Values estimated by a neural network for possibly hypothetical materials

monoclinic ordered In$_{0.75}$Ga$_{0.25}$Te (P2$_1$/m) / ML-r2SCAN+rVV10 / isotopically pure average lattice thermal conductivity at 300 K (r2SCAN, BTE): 2.04 W m⁻¹ K⁻¹
MnTaGa (P63/mmc), (30-31) surface / ML-DFT-r2SCAN / E$_{surf}$: 2.24 J/m²
tetragonal Ti$_5$Zn$_2$Sb (I4/mcm) / ML-DFT-r2SCAN / formation enthalpy: -0.32 eV per atom
monoclinic C$_6$H$_6$CaBi$_8$O$_4$ (P2$_1$/c) / ML-r2SCAN+rVV10 / shear modulus μ: 13.0 GPa